Predictions of a model fitted to DFT for real and hypothetical materials

Q: What does ML-r2SCAN give for the (001) MgZnOS surface (space group Pmma) (from the bulk band edges)?
A: The VBM depth below vacuum is 6.11 eV.

Task: estimate the ML-r2SCAN result for the (01-1) Cu5AlO3S surface (space group P-1) (from the bulk band edges).
Answer: VBM depth below vacuum 5.00 eV